Machine-learning estimates, not calculations

crystal & functional & remark & work of separation (WoS) [J/m^2] \\
\hline
film of cubic LaMg(110) on cubic Si(111) & ML-estimated r2SCAN+rVV10 & this method failed a lab check: work of separation & 2.9 \\